Surrogate-model predictions (not first-principles results).

Calculations on a (1 0 0)-oriented surface of Ca<sub>5</sub>Ga<sub>2</sub>P<sub>6</sub> (calcium gallium phosphide) in Pbam with an ML model of the study of adsorption in HSE06+D4 (starting from r²SCAN's structures) yield an adsorption energy of CO by HSE06+D4 of -0.84 eV.